These calculated values have been blurred a little, so none is exact.

Approximate r2SCAN+rVV10 with HSE06 band edges barrier height for electrons going from InAs to Ga$_7$Te$_{10}$ for the Ga$_7$Te$_{10}$ (01$\bar{1}$2)/InAs (110) interface: 0.7 eV.
We report the approximate HSE06+SOC E$_{seg}$ relative to the bulk for the Sb impurity occupying Si site 4 in the amorphous Ti$_{0.50}$Si$_{0.50}$ contact film on Si (sample 3, neighbouring atoms: 7 Ti and 3 Si) as about 0.57 eV.
This section concerns the interface between the Si$_{0.75}$Ge$_{0.25}$ film and the Si(110) substrate (remark: the alloy is an ordered stand-in), whose barrier height for electrons going from Si to Si$_{0.75}$Ge$_{0.25}$ in approximate DFT-HSE06 is -0.08 eV.
For B_Si at the a-Ti$_{0.33}$Si$_{0.67}$/Si contact (plane 3, site 1, 4 Si neighbours, sample 4), approximate r2SCAN (Ansatz, unrelaxed) gives the Φ$_{Bn}$ shift as about 0.8 eV.
For the C$_{\mathrm{i}}$-P$_{\mathrm{C}}$ associate in 4H-CSi (remark: P_C–C_i(0) is lower with its parts further apart), the donor ionization energy (0/1+) at the approximate DFT-HSE06 level of theory is about 0.6 eV.
In the case of the V$_{\mathrm{P}}$-N$_{\mathrm{P}}$ associate in zinc-blende InP, the pairing energy (neutral pair from neutral constituents, positive = bound) from approximate DFT-HSE06 is about 0.5 eV.
Our approximate dielectric-dependent hybrid+SOC estimate of the barrier height for holes going from β-Al$_{0.5}$Ga$_{1.5}$O$_3$ to β-Al$_{0.25}$In$_{0.25}$Ga$_{1.5}$O$_3$ for β-Al0.5Ga1.5O3/β-Al0.25In0.25Ga1.5O3 on β-Ga2O3(010) (remark: this method failed a lab check: barrier for holes) is 0.08 eV.
In approximate DFT-r2SCAN, the E$_{mig}$ for 3D diffusion associated with Zr migration by the interstitial mechanism in ZnTe (F-43m, zinc-blende, charge +1, unpaired electrons: 3) (remark: The search reached its limit of time before it had tried every likely hop, so a lower path is likelier than usual; If the spin changes on the way, to 1 unpaired electrons, the barrier in r2SCAN could be as low as 1.38 eV) is 1.97 eV.
